Machine-learning estimates, not calculations

* P21/m MoTe2(001) on Imma SiB3(010): estimated r²SCAN+rVV10 (remark: this method failed a lab check: work of separation) interfacial work of separation 0.59 J m-2
* MgCu₂(111)/cubic CuI(111)A: estimated r²SCAN+rVV10 (remark: this method failed a lab check: work of separation) interfacial work of separation 1.26 J m-2
* Pm(0001)/Nb₃Te(100): estimated r²SCAN+rVV10 interfacial work of separation 2.82 J m-2
* Cr₃C₂(001)/tetragonal BaTiO₃(110): estimated r²SCAN+rVV10 (remark: this method failed a lab check: work of separation) interfacial work of separation 2.22 J m-2
* Co₂MnGe(100)/hexagonal Co(0001): estimated r²SCAN+rVV10 interfacial work of separation 4.7 J m-2
* Pnma PdGe(111) on P6/mmm YSi2(11-20): estimated r²SCAN+rVV10 interfacial work of separation 2.1 J m-2
* Pm-3m SrHg(100) on Fd-3m HfW2(100): estimated r²SCAN+rVV10 interfacial work of separation 2.83 J m-2
* P21/c MoO2(10-1) on P42/mnm SnO2(101): estimated r²SCAN+rVV10 (remark: this method failed a lab check: work of separation) interfacial work of separation 3.49 J m-2